Surrogate-model predictions for possibly hypothetical materials (not calculations)

La6IrSb2 (P-62m, #189) by ML-r²SCAN+rVV10 → magnetic moment per atom 0.076 μB/atom
LuNb27GeMo21Rh (P-3m1, #164) by ML-r2SCAN → imaginary part of the interband dielectric function at 2 eV 26.1
YFe2BF10 (Cc) by ML-r²SCAN+U → band gap pressure coefficient -7 meV/GPa
K3TaNb2Ag6S12 (Ama2) by ML-r²SCAN shifted to the HSE06 gap → ideal solar cell efficiency η (thickness L = 0.5 μm, direct absorption) 6.4 %
AlF3 (01-12) on Si (100), coincidence cell 2 by ML-r²SCAN+rVV10 → dipole-induced potential shift at the interface 0.79 eV
CuLi2CeBi2 (P-3m1, #164) by ML-r²SCAN+rVV10 shifted to the HSE06 gap → energy at which direct absorption first reaches 1 per micrometre 0.87 eV
MnZn2Si2 (P-3m1, #164) by ML-r2SCAN → maximum local magnetic moment 3.17 Bohr magnetons
Ba4Bi3NiO12 (Im-3m, #229) by ML-r2SCAN → magnetic moment per atom 0.001 μB/atom